Surrogate-model predictions:

[ML-DFT-r2SCAN] SrAl4Se7 (space group Pmn21): hole mass = 2.21 m_e
[ML-GW (G0W0 from HSE06)] Ca₂As₂Te₆ (space group P2₁/c, no. 14): estimated band gap = 1.60 eV
[ML-r²SCAN+rVV10 with HSE06 band edges] monolayer HfSe2 on Cr(110) (remark: this method failed a lab check): electron barrier = 0.30 eV
[ML-r²SCAN+rVV10] Ca₃TlSe₂ (space group Immm, no. 71), (103)-oriented surface: work function = 3.01 eV
[ML-DFT-r2SCAN] KNa3Hf2O6 (space group P1): mean electron mass = 0.54 m_e
[ML-r²SCAN+rVV10 with HSE06 band edges] ScSb3Te6 (space group R-3m), Sn on Sb's site, in the growth that favours it most (remark: further charges may be stable): formation energy with Fermi level in mid gap = -0.07 eV
[ML-DFT-r2SCAN] interface between FeB₄ and GaAs(110): interface energy = 1.81 J/m²
[ML-DFT-r2SCAN] Ir₄PtAl₅ (space group P4/mmm, no. 123), (100)-oriented surface: surface energy = 2.27 J/m2
[ML-DFT-r2SCAN] LuAlO₃ (space group C2/m, no. 12), (100)-oriented surface: adsorption energy of F by r2SCAN = 1.75 eV
[ML-DFT-r2SCAN] Ba2SnSe3Br2 (space group Pnma): mean lattice thermal conductivity with one isotope of each element at 300 K by the Boltzmann equation in r2SCAN = 0.65 W/(m K)
[ML-r²SCAN+rVV10] C₁₅H₉BF₂O₃ (space group P1̄, no. 2) (remark: without LO-TO splitting): top optical phonon = 3100 cm-1
[ML-r²SCAN+rVV10] Gd₇Sc₂Ag₂O₁₈ (space group Pmma, no. 51): shear modulus = 62 GPa
[ML-DFT-r2SCAN] SiO₂/HfO₂ (amorphous, oxide dipole layer with Nb/Sn = 50/50) (remark: a learned potential made the glass; this method failed a lab check; the HfO2 is largely crystalline): threshold shift = -0.159 V
[ML-r²SCAN+U] FrCuMnF₆ (space group P1̄, no. 2): bulk modulus = 41.2 GPa
[ML-DFT-r2SCAN] Ba₂GaSn₄ (space group P2/m, no. 10): plasma frequency = 3.41 eV
[ML-DFT-r2SCAN] Ni₆Co₃S₈ (space group Imm2, no. 44): plasma frequency = 2.26 eV
[ML-r²SCAN and r²SCAN+rVV10] Sr3CaI8 (space group Cmmm): static permittivity = 6.10
[ML-DFT-HSE06] Ba₂Ag₂SeS₂ (space group C2/m, no. 12), (001)-oriented surface, from the bulk band edges: ionization energy = 4.78 eV
[ML-HSE06 with spin–orbit coupling] In₀.₃₁₂₅Al₀.₆₈₇₅As₀.₃₇₅Sb₀.₆₂₅/InGaP (In fraction 0.875) heterojunction, pseudomorphic on In₀.₃₇₅Ga₀.₆₂₅As(110) (remark: this method failed a lab check): electron barrier from the first layer into the second = -0.35 eV
[ML-r²SCAN+rVV10] Ge₂₆As₃₆Se₃₈ glass (at.%) (remark: a learned potential made the glass): density = 4.57 g/cm³
[ML-DFT-r2SCAN] Cs₁₀AgCu₄Nb₄SbTe₂₀ (space group C2, no. 5): electronic permittivity by r2SCAN = 6.03
[ML-r²SCAN with HSE06 band edges] interface between VRh₃ and InP(001) (remark: this method failed a lab check): electron barrier = 0.44 eV
[ML-DFT-r2SCAN] Sc₂Al₂Sb₂O₉ (space group Pbam, no. 55) (remark: without LO-TO splitting): top optical phonon = 892 cm-1
[ML-HSE06 with spin–orbit coupling] ZnS0.875Te0.125/Zn0.625Mg0.375S on Zn0.75Mg0.25S(001) (remark: this method failed a lab check): hole barrier from the first layer into the second = 0.95 eV